## tetragonal La4CoSn2 in I-42d, No. 122
ML-r2SCAN results
theoretical density: 6.5 g/cc

## V3PdCu2Tl3 in P-62m
ML-r2SCAN results
imaginary part of the dielectric constant due to interband transitions at 0.5 eV: 51

## tetragonal LaInSn6Pd15 in I4/mmm, No. 139
ML-r2SCAN results
minimum plasma frequency: 3.0 eV

## FeRh6Sn in P4/mmm
ML-r2SCAN results
lowest bulk plasmon energy: 20 eV

## orthorhombic Ca2MgBiSb in Cmc21, No. 36
ML-r2SCAN+rVV10 shifted to the HSE06 gap results
n_c(589 nm): 4.1

## rhombohedral YTiRh2H12 in R-3m, No. 166
ML-r2SCAN results
hyperbolic bandwidth: 0.00 eV

## Ti2Mn2AgS7 in P2/m
ML-r2SCAN results
Debye velocity: 2.7 km s⁻¹

## triclinic Cd2AuGe3 in P1, No. 1
ML-r2SCAN results
elastic constant C13: 47 GPa

## tetragonal Pt2SnH2 in I4/mmm, No. 139
ML-r2SCAN results
Young's modulus: 82 GPa

## NiIr6Mg in P4/mmm
ML-r2SCAN results
theoretical density: 18 g/cc

## cubic Sr3SnO in Pm-3m, No. 221
ML-r2SCAN results
theoretical density: 4.9 g/cc

## orthorhombic RbBaFeRu3P4 in Pmm2, No. 25
ML-r2SCAN results
energy of the lowest non-ferromagnetic order relative to the ferromagnetic state: -34 meV per magnetic atom